{"compound": "Cd6Ca3B12As8", "space_group": "P6_322, hexagonal", "system": "T/K = 300", "method": "ML-r2SCAN", "four phonon percent of heat carrying phonons scattering": 10.0}
{"compound": "Ba3CaS4", "space_group": "P4/mmm", "system": "at 300 K", "method": "ML-r2SCAN+rVV10", "four phonon percent of heat carrying phonons scattering": 10.5}
{"compound": "AlAcTeO6", "space_group": "P-31c, trigonal", "system": "T/K = 300", "method": "ML-r2SCAN+U", "four phonon percent of heat carrying phonons scattering": 3.88}
{"compound": "Hf2BAsO8", "space_group": "C2", "system": "at 300 K", "method": "ML-r2SCAN", "four phonon percent of heat carrying phonons scattering": 4.53}
{"compound": "CuLaBaTe3", "space_group": "Pnma, orthorhombic", "system": "T/K = 300", "method": "ML-r2SCAN+rVV10", "four phonon percent of heat carrying phonons scattering": 10.5}
{"compound": "AlPW2O8", "space_group": "P2/c, monoclinic", "system": "T/K = 300", "method": "ML-r2SCAN+U", "four phonon percent of heat carrying phonons scattering": 3.37}
{"compound": "ZnSe2O6F2", "space_group": "P-3, trigonal", "system": "T/K = 300", "method": "ML-r2SCAN+U+rVV10", "four phonon percent of heat carrying phonons scattering": 20.6}
{"compound": "Al4ZnO8", "space_group": "R3, rhombohedral", "system": "T/K = 300", "method": "ML-r2SCAN+U", "four phonon percent of heat carrying phonons scattering": 3.23}
{"compound": "CdMn2GeTeSe3", "space_group": "Cm, monoclinic", "system": "T/K = 300", "method": "ML-r2SCAN+rVV10", "four phonon percent of heat carrying phonons scattering": 15.1}
{"compound": "AlCrZnO4", "space_group": "Imma, orthorhombic", "system": "T/K = 300", "method": "ML-r2SCAN", "four phonon percent of heat carrying phonons scattering": 2.91}
{"compound": "Sc3La5O12", "space_group": "I2_12_12_1, orthorhombic", "system": "T/K = 300", "method": "ML-r2SCAN", "four phonon percent of heat carrying phonons scattering": 3.94}
{"compound": "Cu2SrO3", "space_group": "Immm, orthorhombic", "system": "T/K = 300", "method": "ML-r2SCAN", "four phonon percent of heat carrying phonons scattering": 7.0}